Within an ML model of a dielectric-dependent hybrid + spin-orbit coupling, the K₀.₅Na₀.₅TaO₃/BaTi₀.₇₅Ge₀.₂₅O₃ interface on a (001) YInO₃ substrate (remark: this method failed a lab check) is found to have a valence band step from BaTi₀.₇₅Ge₀.₂₅O₃ to K₀.₅Na₀.₅TaO₃ of -0.30 eV.

Within ML-r2SCAN+rVV10 with HSE06 band edges, a film of PbS(100) on Sr₄As₂O(001) is found to have a valence band step from Sr₄As₂O to PbS of 0.23 eV.